Neural-network predictions for materials that may not exist (not first-principles results):

Task: estimate the ML-r2SCAN+rVV10 with HSE06 band edges result for 3C-Ag(111) on top of orthorhombic SrCO3(101) (remark: this method failed a lab check).
Answer: electron barrier 3.06 eV

Q: What does ML-r2SCAN+rVV10 with HSE06 band edges give for C2/m Pt3Si(10-1) on F-43m BeS(110) (remark: this method failed a lab check)?
A: The electron barrier is 1.94 eV.

Q: What does ML-r2SCAN+rVV10 with HSE06 band edges give for cubic NiAl(110) on top of cubic ZnS(110) (remark: this method failed a lab check)?
A: The electron barrier is 1.19 eV.

Task: estimate the ML-r2SCAN+rVV10 with HSE06 band edges result for tetragonal Sn(110) on top of orthorhombic BaPdS2(110) (remark: this method failed a lab check).
Answer: electron barrier 0.12 eV

Task: estimate the ML-r2SCAN+rVV10 with HSE06 band edges result for face-centered cubic Pd(110) on top of rhombohedral BaSiF6(11-20) (remark: this method failed a lab check).
Answer: electron barrier 4.42 eV

Q: What does ML-r2SCAN+rVV10 with HSE06 band edges give for rhombohedral LiPb(01-12) on top of cubic GaP(110) (remark: this method failed a lab check)?
A: The electron barrier is 1.28 eV.

Task: estimate the ML-r2SCAN+rVV10 with HSE06 band edges result for MgCu2-type YPt2(100) on top of hexagonal BN(0001) (remark: this method failed a lab check).
Answer: electron barrier 2.03 eV

Task: estimate the ML-r2SCAN+rVV10 with HSE06 band edges result for Cu3Au-type NbIr3(111) on top of monoclinic Nb2O5(100) (remark: this method failed a lab check).
Answer: electron barrier 0.79 eV

Q: What does ML-r2SCAN+rVV10 with HSE06 band edges give for ε-Ni3N(10-11) on top of monoclinic Mg3P2O8(011) (remark: this method failed a lab check)?
A: The electron barrier is 2.88 eV.

Q: What does ML-r2SCAN+rVV10 with HSE06 band edges give for fcc Cu(111) on top of tetragonal BaHI(001) (remark: this method failed a lab check)?
A: The electron barrier is 1.32 eV.

Q: What does ML-r2SCAN+rVV10 with HSE06 band edges give for Cmcm FeAl6(001) on Fd-3m La2Zr2O7(110) (remark: this method failed a lab check)?
A: The electron barrier is 1.25 eV.

Task: estimate the ML-r2SCAN+rVV10 with HSE06 band edges result for orthorhombic Ni2Si(101) on top of SiO2(100) [I-42d] (remark: this method failed a lab check).
Answer: electron barrier 3.62 eV